Machine-learning estimates, not calculations

surrogate r2SCAN+rVV10 run on hexagonal Pd2Ge(10-10)/Cu3Au-type PaIr3(111) finished: interfacial work of separation = 3.48 J/m²
surrogate r2SCAN+rVV10 run on hexagonal Sr(0001)/monoclinic YNbO4(010) (remark: this method failed a lab check: work of separation) finished: interfacial work of separation = 0.85 J/m²